Surrogate-model predictions

formula, space group, case, theory, result
2H-MoS2, -, Ga on Mo's site next to interstitial Na, ML-HSE06, energy released by the reaction Ga_Mo(-2) + Na_i(+1) → Ga_Mo–Na_i(-1) 0.97 eV
low quartz (SiO2), -, complex of a single Ga atom replacing Si and the Na_Si substitutional defect at nearest-neighbour separation, ML-predicted HSE06, binding energy for E_F pinned at mid-gap -0.46 eV
alpha-Al2O3, R-3c, beryllium in place of one aluminum atom paired with a nitrogen atom occupying an oxygen site, ML-predicted HSE06, charge-neutral pair binding energy 1.26 eV
fluorite CaF2, -, Mg replacing a Ca atom beside substitutional As on the Ca sublattice, estimated HSE06, pair binding energy at total charge +2 0.37 eV